Surrogate-model predictions

estimated DFT-r2SCAN gives diffusion of C-site Lu via C vacancies in SiC (carborundum) in F-43m (3C, +3 charge state) a migration barrier of 4.92 eV.

ML-DFT-r2SCAN predicts that Al migration by the interstitial mechanism in ZnSe in F-43m (zinc-blende, charge -1) has a migration barrier of 0.98 eV.